Estimated by a model fitted to DFT

estimated HSE gives As on Se's site next to interstitial Cl in zinc-blende ZnSe (F-43m) (remark: shallow levels aren't counted) a transition level ε(+/0) measured from the VBM of 0.21 eV.

ML-HSE gives substitutional Ta on the Al site adjacent to substitutional S on the O site in rhombohedral perovskite lanthanum aluminate (remark: shallow levels aren't counted) a transition level ε(4+/2+) measured from the VBM of 1.28 eV.

ML-r²SCAN predicts that vacancy-mediated S diffusion on the O sublattice in hafnium silicate (HfSiO4) (I41/amd) (zircon-type, +1 charge state) has a migration barrier of 3.36 eV.

estimated HSE gives Fe in an interstitial position adjacent to substitutional Cl on the S site in molybdenite (molybdenum disulfide) (P63/mmc) a binding energy of the complex (positive = bound) for Cl_S (q = +1) + Fe_i (q = +1) → (Cl_S-Fe_i) (q = +2) of -0.33 eV.